Crystal & Symmetry & Functional & B/G ratio \\
\hline
lanthanum scandium antimonide La$_{4}$ScSb$_{5}$ & I4/m, #87 & ML-r2SCAN+rVV10 & 1.76 \\
rhodium silicide Rh$_{7}$Si & Fm-3m, #225 & ML-r2SCAN & 1.91 \\
Y2CoRu & Fm-3m & ML-r2SCAN & 1.94 \\
Ca$_{4}$Sc$_{6}$CoSi$_{8}$Pt & I4/mmm, #139 & ML-r2SCAN & 1.57 \\
SrPd6Ag4 & P-6m2 & ML-r2SCAN & 3.29 \\
Al$_{5}$Pd intermetallic & Cmmm, #65 & ML-r2SCAN & 2.64 \\
CuMg$_{2}$Ir intermetallic & R-3m, #166 & ML-r2SCAN & 2.79 \\
zirconium magnesium silicide ZrMgSi$_{2}$ & I4mm, #107 & ML-r2SCAN & 1.45 \\
magnesium titanium nitride MgTiN$_{2}$ & I4$_{1}$/amd, #141 & ML-r2SCAN & 1.27 \\
Ir$_{4}$PdGa$_{5}$ intermetallic & P4/mmm, #123 & ML-r2SCAN & 3.37 \\
Ho$_{5}$Zn$_{24}$Co$_{2}$ intermetallic & I-43m, #217 & ML-r2SCAN & 1.86 \\
ZrGa$_{3}$NiGeRu$_{3}$ & Fm-3m, #225 & ML-r2SCAN & 2.60 \\